Approximate values from a learned model.

We ran ML-DFT-HSE06 on TlBa2PrCu2O7 [Pmn21] (remark: 4f levels left out) and found that its estimated E_gap is 2.06 eV. We ran ML-DFT-HSE06 on LiCuSeO₄F [C2/c] and found that its estimated E_gap is 4.37 eV.